# Approximate values from a learned model for known or invented materials (not first-principles results)

ML-r2SCAN predicts that the Al(Zn) alloy at 900 K has a grain-boundary segregation free energy ΔG<sub>seg</sub> of -0.16 eV.
ML-r2SCAN predicts that AlRh on amorphous Al2O3 (remark: a learned potential made the glass; this method failed a lab check) has an effective workfunction Φ<sub>eff</sub> of 4.24 eV.
ML-r²SCAN with HSE06 band edges predicts that ZrCu5 on Si(110) (remark: this method failed a lab check) has an n-type Schottky barrier of 0.37 eV.
ML-r²SCAN+U gives triclinic CsMgCr<sub>2</sub>O<sub>4</sub> in #2 a conduction-band effective mass of 3.4 mₑ.